Estimated by a model fitted to DFT

| Crystal | Symmetry | Case | Method | Remark | Result |
|---|---|---|---|---|---|
| 2H-WSe2 | - | Re substituting for W and La occupying one W site on neighbouring sites | estimated HSE06 | shallow levels aren't counted | (+1/0) level measured from the valence band maximum 0.06 eV |
| quartz (SiO2) | P3221 | 1NN complex of one Hf atom in place of a host Si atom with the Br-on-O substitution | surrogate HSE06 | shallow levels aren't counted | E(+1/-1) − E_VBM 5.52 eV |